## BaLi7Ge2Bi2 in #139
ML-r2SCAN meta-GGA results
colour CIELAB (L*): 65.9

## Sr3ZrBi4 in #59
ML-r²SCAN+rVV10 results
colour CIELAB (L*): 71.0

## Ba2Ti3Zn3In2 in #1
ML-r²SCAN+rVV10 results
colour CIELAB (L*): 76.6

## Ta5Nb5Al6As6 in #141
ML-r2SCAN meta-GGA results
colour CIELAB (L*): 77.0

## Ca2AuGe3Al4 in #115
ML-r2SCAN meta-GGA results
colour CIELAB (L*): 77.4

## BaNi3Ge2 in #194
ML-r2SCAN meta-GGA results
colour CIELAB (L*): 74.1

## La2NiMg3Al4 in #115
ML-r2SCAN meta-GGA results
colour CIELAB (L*): 80.1

## Ac4RhIr3 in I4/mmm
ML-r2SCAN meta-GGA results
colour CIELAB (L*): 78.0